Note: every value here is a machine-learned estimate of the named method's result; none was calculated or measured. Some random noise has been added.

The estimated r2SCAN result for the interfacial dopant segregation energy of an interstitial Ru atom at the plane of contact between ScNi and Si(001) (remark: an idealized interface) is -2.15 eV.
Here the segregation energy (best interface site versus semiconductor bulk, negative values favour pile-up) for one H atom in an interstitial position at the interface of Si(110) with an overlayer of Zr5Ge3 (remark: an idealized interface) is given by estimated r2SCAN as -1.19 eV.
Property: binding energy; system: one Ta atom in place of a host Al atom and one Hf atom in an interstitial position on neighbouring sites in AlAs (remark: all defects neutral); estimated HSE06 value: 1.40 eV.
The estimated HSE06 functional places the neutral-pair binding energy (positive when the pair is more stable than its separate neutral parts) for the nearest-neighbour pair of Se at a site normally held by O and Ru at an interstitial site in Al2O3 (C2/m) at 0.8 eV.
The estimated HSE06 functional places the binding energy (separated minus paired, all defects neutral) for the nearest-neighbour configuration of a vacant O site and the Cd-on-In substitution in InGaZnO4 at 2.6 eV.
Applied to the Au interstitial where ScAl3 (Cu3Au type) meets SiGe(001) (remark: an idealized interface), estimated r2SCAN gives the interface segregation energy (referenced to the dopant inside the semiconductor, negative if the best interface site attracts it) as about -3.5 eV.
For the 1NN complex of the Ge monovacancy with one S atom in place of a host Ge atom in SiGe, ordered as zinc blende (the real alloy is random), the neutral-state binding energy expected from estimated HSE06 is 2.8 eV.
The interfacial dopant segregation energy obtained with estimated r2SCAN for the amorphous Ga2O3/Si(001) heterointerface hosting Au at an interstitial site (remark: an idealized interface; a learned potential made the glass) is about -1.7 eV.
Based on estimated r2SCAN, the interfacial work of separation for Al3Sc(111)/Ti-ended TiB2(0001) (aluminium diboride structure) with 11.7 atoms/nm² of Cl between film and substrate (remark: not checked against measurements) is estimated at about 0.24 J/m2.
For Mn substituting for Mg and one H atom in place of a host O atom in adjacent positions in the rock-salt MgO lattice, the estimated HSE06 association energy (energy released on pairing, with all species neutral) is 4.1 eV.
Next is Te substituting for O and a single Ag atom replacing Ti side by side in TiO2 (P42/mnm), where estimated HSE06 puts the neutral-state binding energy at 3.4 eV.
We consider the 1NN complex of Ti at a site normally held by La with a single Cu interstitial in hexagonal La2O3 (remark: all defects neutral), for which the estimated HSE06 binding energy is 1.3 eV.
